Estimates from a network trained on simulations for possibly hypothetical materials:

We ran ML-r2SCAN+rVV10 on Pm-3m CsCl (110)/P6_3/m Nb3S4 (10-10) (remark: this method failed a lab check) and found that its work of separation is 0.64 J/m².

When substitutional bromine on the oxygen site in Al2O3 (R-3c) is calculated with ML-DFT-HSE06 (remark: further charges may be stable), the transition level above valence band (0/-1) is 6.96 eV.

We ran ML-r2SCAN+rVV10 with HSE06 band edges on P-3m1 La2O3(0001) on I41/amd ErVO4(100) (remark: 4f levels left out) and found that its valence offset (film less substrate) is 1.25 eV.

When NaCdRh (F-43m) is calculated with ML-r2SCAN+rVV10, the bulk modulus is 74 GPa.